Learned estimates of DFT results for materials that may not exist

a-Tm0.7Be0.3O1.35 on a GaN substrate | ML-r2SCAN with hybrid band edges (remark: a learned potential made the glass; this method failed a lab check; 4f levels left out) | electron barrier: 1.72 eV